1. KP11H14O7 (space group I4/mmm, #139): ML-r2SCAN+rVV10 bulk/shear modulus ratio 2.57
2. NiPdSb2 (space group Pmc21, #26): ML-r²SCAN bulk/shear modulus ratio 2.73
3. Li2La3C (space group I4/mmm, #139): ML-r²SCAN bulk/shear modulus ratio 1.86
4. MgHfAs (space group P4/nmm, #129): ML-r²SCAN bulk/shear modulus ratio 1.58